ML estimates for materials that may not exist (not calculations):

Within ML-PBE0, monoclinic Be1 Cs2 Sn1 Te4 (P21) is found to have an E_f of -0.73 eV/atom.

Within ML-DFT-r2SCAN, Ba2Mg5Zn3WO13 (P-1) is found to have a static relative permittivity of 16.0.

Within ML-DFT-r2SCAN, the (131) surface of TaFe14Al (Cmmm) is found to have a surface energy σ of 2.50 J/m2.

Within ML-r2SCAN with HSE06's shift, amorphous Al58Ta28Ti14 oxide (remark: a learned potential made the glass; this method failed a lab check) is found to have an estimated Tauc band gap of 4.44 eV.

Within an ML model of a dielectric-dependent hybrid with spin–orbit coupling, the interface of β-Al1.25Ga0.75O3 with β-Al0.75In0.25GaO3, pseudomorphic on β-Al1.25In0.25Ga0.5O3(010) (remark: this method failed a lab check) is found to have a valence-band offset (β-Al1.25Ga0.75O3 minus β-Al0.75In0.25GaO3) of -0.10 eV.

A dilute Cr solute in Ru (P63/mmc) was studied in ML-DFT-r2SCAN, where its ΔH_sol (elemental solute reference) equals 0.19 eV.

monoclinic Hg7 Mg16 O24 Te1 Y2 (C2/m) was studied in ML-DFT-r2SCAN, where its estimated VBM–CBM gap equals 0.90 eV.

Within ML-r2SCAN+U, trigonal Ba7 Mg1 O48 Ru16 (P31m) is found to have an effective mass of holes of 9.4 m_0.

Within ML-r2SCAN with HSE06 band edges, a Ti-on-Hf antisite (Ti_Hf) in monoclinic Ca3 Hf1 N6 Ti2 (C2/m) (under the most favorable growth conditions for the defect) (remark: further charges may be stable) is found to have a defect formation enthalpy with the Fermi energy at midgap of 0.31 eV.

Within ML-HSE06 with spin–orbit coupling, the interface of AlAs0.1875P0.8125 with Al0.5625Ga0.4375As, pseudomorphic on GaAs(001) (remark: this method failed a lab check) is found to have a conduction-band offset (Al0.5625Ga0.4375As minus AlAs0.1875P0.8125) of 0.61 eV.

monolayer HfSe2 on 1T-TaSe2 was studied in ML-r2SCAN+rVV10, where its unrelaxed work of separation W_sep equals 0.26 J/m2.

TaB on Si(111) was studied in ML-r2SCAN with HSE06 band edges (remark: this method failed a lab check), where its barrier height Φ_Bn equals 0.55 eV.

triclinic In1 O24 Tb7 Y8(021) (P-1) was studied in ML-DFT-r2SCAN, where its surface energy σ equals 1.23 J/m2.

The (01-12) surface of FrPuF6 (R-3) was studied in ML-DFT-r2SCAN, where its surface energy σ equals 0.11 J/m2.

amorphous Ti61Co16Sc23 was studied in ML-DFT-r2SCAN (remark: a learned potential made the glass; the modulus is about 15% above a fully relaxed glass's), where its Young modulus equals 78 GPa.

1L BiOI contacted by CoSi2(110) was studied in ML-r2SCAN+rVV10 with HSE06 band edges (remark: this method failed a lab check), where its barrier height Φ_Bn equals -0.26 eV.

Within ML-r2SCAN+rVV10, amorphous Ta65Y24Zr11 oxide (remark: a learned potential made the glass) is found to have a Young modulus of 102 GPa.

A pair of O_Se and Se_O antisite defects in monoclinic Ge1 O1 Se1 (P21/c) (charge: 0) was studied in ML-r2SCAN+rVV10, where its energy cost of swapping two nearby atoms equals 1.32 eV.

orthorhombic O8 Pt3 Sn1 (Immm) was studied in ML-DFT-r2SCAN, where its average linear thermal expansion coefficient at 300 K equals 3.6 10⁻⁶/K.

amorphous Ta38Si35Mg27 oxynitride with 40% N was studied in ML-DFT-r2SCAN (remark: a learned potential made the glass), where its estimated E_gap (incl. tail states) equals 2.61 eV.

Within ML-r2SCAN+rVV10, amorphous Si88Zr12 oxynitride with 20% N (remark: a learned potential made the glass) is found to have a formation energy E_f of -2.58 eV/atom.

β-Ga2O3(001) contacted by HfPt3 was studied in ML-r2SCAN with HSE06 band edges (remark: this method failed a lab check), where its barrier height Φ_Bn equals 0.46 eV.

non-crystalline Si0.79Al0.21O0.651N0.829 was studied in ML-r2SCAN with HSE06's shift (remark: a learned potential made the glass; this method failed a lab check), where its estimated Tauc band gap equals 5.09 eV.

Within ML-r2SCAN+rVV10 with HSE06 band edges, the AgAlS2(101)/RbPrSe2(0001) interface, lattice match 3 (remark: 4f levels left out) is found to have a valence-band offset (AgAlS2 minus RbPrSe2) of -2.65 eV.